Estimated by a model fitted to DFT

At the surrogate HSE06 level, a silicon-for-oxygen substitution complexed with the chromium interstitial (Si_O–Cr_i) in baddeleyite-type HfO2 shows a binding energy for Si_O^6+ + Cr_i^2+ → (Si_O–Cr_i)^8+ (energy released on pairing) of -1.61 eV.